Estimates, from a fitted model

# ML-estimated linear thermal expansivity [10⁻⁶ K⁻¹]; ML-estimated enthalpy of formation from the elements [eV/atom]
Y2Pt2O7, 6.9 -2.26
TiCo3Si2Ge6, 11.9 -0.30
Gd2CuS4 (space group No. 139), 11.8 -1.78
Mg4FeDy3O10, 9.4 -3.23
Na0.99Fe0.81Ni0.19O2 (space group No. 166), 11.2 -1.78
Mo0.05Cr0.95Te (space group No. 194), 7.5 -0.34
ZrSi5N8, 3.2 -1.30
Mn2(SO3)3 (space group No. 176), 13.9 -1.69
Be3Al2Ge6O18, 0.8 -2.46
silane (SiH4), 32.7 0.03
P2SSb, 13.0 -0.16
SmBe2Cu, 12.9 -0.15
Al2GeO5, 7.3 -2.93
KCoN, 23.1 -0.19
TePd2, 14.5 -0.36
Sr3Fe2Si6O18, 8.4 -3.01
Ba2AlGaS5, 12.7 -1.81
H2Zn2(SeO4)3, 16.0 -1.05
Ba3Ti2MnO9, 10.1 -3.14
Cs2Ag4Se3, 28.7 -0.62
Mn3Al2O2, 12.5 -1.47
Cd0.94Cr0.06HF, 23.9 -1.21
Ca6Pb5, 21.2 -0.61
BaIn2SnS6 (space group No. 146), 11.8 -1.05